Machine-learning estimates, not calculations

1. diamond cubic Si [Fd-3m], Zr_Si substitutional defect with the Zr_Si substitutional defect as its nearest neighbour: ML-HSE06 (remark: shallow levels aren't counted) transition level above valence band (+1/0) 0.17 eV
2. wurtzite AlN [P63mc], one Na atom in an interstitial position adjacent to the Hf-on-Al substitution: ML-estimated HSE06 (remark: shallow levels aren't counted) ε(0/-1) above the valence band maximum 5.33 eV
3. α-quartz SiO2 [P3221], nearest-neighbor pair of an extra, interstitial potassium atom and sodium at a silicon site: ML-predicted HSE06 (remark: shallow levels aren't counted) transition level above valence band (-1/-2) 3.81 eV
4. MgO [Fm-3m], first-neighbour pair formed by Al at a site normally held by Mg and Cd substituting for Mg: ML-estimated HSE06 (remark: shallow levels aren't counted) +1/0 charge-state transition energy above the VBM 5.94 eV